ML-HSE predicts that Ca(TaO)2(NbO4)2 [Fdd2] has an electronic contribution to the dielectric constant of 6.1.

ML-HSE gives Na3RhH4 [Cmcm] an electronic contribution to the dielectric constant of 5.6.

ML-r²SCAN gives SrMgP2O7 [P21/c] an electronic contribution to the dielectric constant of 2.6.

ML-r²SCAN gives HgAc₂In₂TiO₉ [P3m1] a high-frequency dielectric constant ε∞ (r2SCAN) of 5.0.

ML-HSE06, on the structure from r2SCANh gives PbSnO₃ [P6̄2m] a high-frequency dielectric constant (HSE06) of 4.6.

ML-r²SCAN predicts that SrPtF₆ [R3̄] has an electronic contribution to the dielectric constant of 2.4.

ML-r²SCAN gives CuSi(PO4)2 [C2/m] a high-frequency dielectric constant ε∞ (r2SCAN) of 3.1.

ML-r2SCANh gives Ca₂Bi₂O₅ [P2₁/m] an electronic contribution to the dielectric constant of 4.1.

ML-HSE predicts that La₇Sm₇Al₉Ga₇O₄₅ [P2₁/c] has an electronic contribution to the dielectric constant of 4.0.

ML-r²SCAN gives KSmS₂ [R3̄m] a high-frequency dielectric constant ε∞ (r2SCAN) of 4.6.

ML-HSE gives LaTaCr₅O₁₅ [P1̄] an electronic contribution to the dielectric constant of 4.9.

ML-r²SCAN gives PdO₂ [Fd3̄m] a high-frequency dielectric constant ε∞ (r2SCAN) of 7.8.